Properties predicted by machine learning.

At the ML-r²SCAN with hybrid band edges level, a-HfO₂ on a 4H-SiC substrate (remark: a learned potential made the glass; this method failed a lab check) shows an electron barrier of 0.88 eV.
According to ML-r²SCAN with hybrid band edges, a-Ta₀.₇Mg₀.₃O₂.₀₅ on an InP substrate (remark: a learned potential made the glass; this method failed a lab check) has an electron barrier of 2.20 eV.
According to ML-r²SCAN with hybrid band edges, a-GeO₂ on a GaN substrate (remark: a learned potential made the glass; this method failed a lab check) has an electron barrier of 0.94 eV.
At the ML-r²SCAN with hybrid band edges level, a-La₀.₆Hf₀.₄O₁.₂₄N₀.₃₁ on a 4H-SiC substrate (remark: a learned potential made the glass; this method failed a lab check) shows an electron barrier of 0.22 eV.
At the ML-r²SCAN with hybrid band edges level, a-Hf₀.₇B₀.₃O₁.₈₅ on a 4H-SiC substrate (remark: a learned potential made the glass; this method failed a lab check) shows an electron barrier of 1.25 eV.
According to ML-r²SCAN with hybrid band edges, a-Nb₀.₇Si₀.₃O₁.₇₁N₀.₄₃ on a GaN substrate (remark: a learned potential made the glass; this method failed a lab check) has an electron barrier of 0.71 eV.
At the ML-r²SCAN with hybrid band edges level, a-Ca₀.₇Si₀.₃O₁.₃ on an AlGaAs₂ substrate (remark: a learned potential made the glass; this method failed a lab check) shows an electron barrier of 1.46 eV.
At the ML-r²SCAN with hybrid band edges level, a-Y₀.₉Nb₀.₁O₁.₆ on a GaSb substrate (remark: a learned potential made the glass; this method failed a lab check) shows an electron barrier of 1.97 eV.
At the ML-r²SCAN with hybrid band edges level, a-Er₂Zr₂O₇ on a SiGe substrate (remark: a learned potential made the glass; this method failed a lab check; 4f levels left out) shows an electron barrier of 1.92 eV.
According to ML-r²SCAN with hybrid band edges, a-Sn₀.₆Ge₀.₄O₂ on a GaN substrate (remark: a learned potential made the glass; this method failed a lab check) has an electron barrier of -0.74 eV.
At the ML-r²SCAN with hybrid band edges level, amorphous Ti1O1.71N0.19 on monolayer WSe2 (remark: a learned potential made the glass; this method failed a lab check) shows an electron barrier of -0.42 eV.
At the ML-r²SCAN with hybrid band edges level, a-Al₀.₉Ta₀.₁Se₁.₆ on a MoS₂ monolayer substrate (remark: a learned potential made the glass; this method failed a lab check) shows an electron barrier of 1.59 eV.